{"formula": "Ga₂Pd₄Co₃", "sg": "C2/m, no. 12", "xc": "ML-DFT-r2SCAN", "formation enthalpy [eV atom⁻¹]": -0.24}
{"formula": "glassy Na–Si–O–N (26.9 at.% Na, 25.9 at.% Si, 11.3 at.% O and 35.9 at.% N)", "xc": "ML-r2SCAN+rVV10", "remark": "a learned potential made the glass", "Young's modulus [GPa]": 97}